README: all listed values are machine-learned estimates of what the stated method would give and should not be cited as calculations or measurements. Some random noise has been added.

Note on the Ag_Ge-H_Ge complex in diamond-cubic Ge: binding energy of the complex for neutral pair from neutral constituents (energy released on pairing) with ML-HSE06 hybrid DFT is about 1.8 eV.
The ML-HSE06 hybrid DFT functional places the binding energy (positive if they attract) (between neutral defects) for a Pt atom occupying a Si lattice site adjacent to the Zn interstitial in zinc-blende SiGe (F-43m, no. 216, compositionally ordered alloy) at 2.4 eV.
With the ML-HSE06 hybrid DFT functional, the E<sub>b</sub> for neutral defects (energy released on pairing) for tungsten at an interstitial site paired with aluminum at an interstitial site (W<sub>i</sub>–Al<sub>i</sub>) in diamond cubic silicon (Fd-3m, cubic) works out to 1.11 eV.
Entry for a Hf–W defect pair (Hf<sub>i</sub>–W<sub>i</sub>) in diamond cubic silicon (Fd-3m): ML-HSE06 hybrid DFT binding energy (positive if they attract) (between neutral defects) = about 1.3 eV.
The E_bind (neutral pair from neutral constituents, positive means attraction) for the In_Ge-Nb_i complex in Ge, according to ML-HSE06 hybrid DFT, is 1.5 eV.
For a system consisting of Au on Ge's site next to Cr on Ge's site in zinc-blende SiGe (F-43m, an ordered alloy), the ML-HSE06 hybrid DFT association energy (energy released on pairing) for neutral pair from neutral constituents is 0.6 eV.
If you need the binding energy of the complex for neutral defects (energy cost of separating the pair) for Zr on Ge's site next to interstitial Na in diamond-cubic Ge (Fd-3m), ML-HSE06 hybrid DFT gives about 0.8 eV.
